Neither calculated nor measured, every value below is a machine-learned model's estimate of what the named method would find. Some random noise has been added.

The ML-predicted DFT-r2SCAN value of the energy of segregation (dopant at the optimal interface site minus dopant in the semiconductor) for an extra niobium atom between lattice sites in the interfacial region of tungsten (bcc)/SiGe (001) (remark: an idealized interface) is -2.7 eV.
Entry for an interstitial nickel atom at the junction of lanthanum oxide and germanium (001) (remark: an idealized interface; a learned potential made the glass): ML-predicted DFT-r2SCAN segregation energy = -0.6 eV.
Within the ML-predicted r2SCAN+rVV10 approximation, the relaxed adhesion energy (work per area to split the interface, minimized over which surface keeps the impurity) for beryllium (0001) on rutile-type magnesium fluoride (101) with chlorine impurities at 5.9e14 cm⁻² where the two meet (remark: this method failed a lab check: a work of adhesion's change between two substrates) takes the value 0.50 J/m2.
Here the best-site segregation energy for yttrium dicarbide on silicon (110) with one oxygen atom in an interstitial position at the interface (remark: an idealized interface) is given by ML-predicted DFT-r2SCAN as about 0.0 eV.
We report the ML-predicted DFT-r2SCAN bulk-to-interface segregation energy for an interstitial zirconium atom at an interface site in the palladium (fcc)/silicon (110) stack (remark: an idealized interface) as -3.2 eV.
If ML-predicted r2SCAN+rVV10 is used for the beryllium (0001)/fluorite-type nickel disilicide (110) interface after the addition of chlorine at 1/2 monolayer coverage (remark: this method has passed no lab check, and failed one on pairs that react), the resulting relaxed separation work is 0.76 J/m2.
According to ML-predicted DFT-HSE06, the pair binding energy (neutral defects, > 0 is attractive) for a vacancy of Si next to interstitial Fe in diamond cubic Si (Fd-3m) equals 3.9 eV.
The ML-predicted DFT-HSE06 functional places the neutral-state binding energy for silicon occupying one Mo site as a nearest neighbour of arsenic occupying one Mo site in monolayer molybdenum ditelluride at 0.95 eV.
For a system consisting of the titanium nitride (001)/TaN-terminated ε-Fe2N-type ditantalum nitride (11-21) interface after the addition of 6.9e14 oxygen atoms per square centimetre (remark: not checked against measurements), the ML-predicted DFT-r2SCAN work of separation (relaxed separated slabs minus the joined interface, per unit area, with the impurity on its preferred side) is about 0.8 J/m2.
For an interstitial hydrogen atom at the interface that germanium (110) forms with lanthanum monosilicide (remark: an idealized interface), we find the ML-predicted DFT-r2SCAN bulk-to-interface segregation energy to be -1.2 eV.
With exchange and correlation described by ML-predicted DFT-r2SCAN, the segregation energy (final minus initial energy as the dopant leaves the semiconductor interior for the best interface site) for the Zr0.9Y0.1O1.95/silicon (001) interface with antimony at a site normally held by Si (remark: an idealized interface; a learned potential made the glass) is -0.9 eV.
With exchange and correlation described by ML-predicted r2SCAN+rVV10, the relaxed adhesion energy (work per area to split the interface, minimized over which surface keeps the impurity) for an overlayer of lithium (110) on B-terminated aluminium diboride-type titanium diboride (0001) with 12.6 sulfur atoms per square nanometre at the buried interface (remark: this method has passed no lab check, and failed one on pairs that react) is 0.25 J/m2.
The ML-predicted DFT-HSE06 result for the binding energy (positive if they attract) (between neutral defects) of the silver-copper pair (Ag(i)–Cu(Be)) in wurtzite beryllium oxide is 7.1 eV.
Turning to palladium at an interstitial site sitting between the Al0.9Mg0.1O1.45 film and the SiGe (001) surface (remark: an idealized interface; a learned potential made the glass), the ML-predicted DFT-r2SCAN segregation energy (best interface site versus semiconductor bulk, negative values favour pile-up) amounts to -0.45 eV.
ML-predicted DFT-HSE06 binding energy E_b (positive if bound) for neutral pair from neutral constituents for the S_Ge–H_Si center in zinc-blende SiGe (compositionally ordered alloy): 2.4 eV.
For In on Si's site next to Ni on Si's site in diamond cubic Si (Fd-3m), ML-predicted DFT-HSE06 gives the E_b (energy released on pairing) for neutral defects as 0.6 eV.
In ML-predicted DFT-HSE06, the pair binding energy for neutral pair from neutral constituents (isolated defects minus complex) associated with a pair made of C at an interstitial site and substitutional Re in germanium is 2.48 eV.
System: the dopant-decorated vacancy BInV in diamond cubic Si (Fd-3m); functional: ML-predicted DFT-HSE06; total neutral-cluster binding energy: about 2.4 eV.
